Output of a DFT surrogate (not first-principles results).

| crystal | symmetry | method | result |
|---|---|---|---|
| Au5Zn4In | P4/mmm | ML-r2SCAN | plasma energy 8.13 eV |
| La3Ru2Sn7 | Cmmm | ML-r2SCAN | plasma energy 3.06 eV |
| Ca2Mg2Zn2IrRhO2 | P4mm | ML-r2SCAN | plasma energy 3.36 eV |
| EuMg3S4 | Pm-3n | ML-r2SCAN | plasma energy 0.44 eV |
| Zr2Pd2In | P4_2/mnm | ML-r2SCAN | plasma energy 3.08 eV |
| MoRh3In4 | Im-3m | ML-r2SCAN | unscreened plasma frequency ωp from the r²SCAN functional 3.84 eV |
| HfMn2Pd8 | C2/m | ML-r2SCAN | plasma energy 2.74 eV |
| Cu13Au2 | P-1 | ML-r2SCAN | plasma energy 7.41 eV |
| Nd2Mo7Ga3 | Pnma | ML-r2SCAN | plasma energy 2.67 eV |
| TiAg14Au | Amm2 | ML-r2SCAN | plasma energy 4.17 eV |
| Mg6Zr2NiW11 | P-62m | ML-r2SCAN | plasma energy 3.03 eV |
| ScZrMo4 | F-43m | ML-r2SCAN | plasma energy 5.00 eV |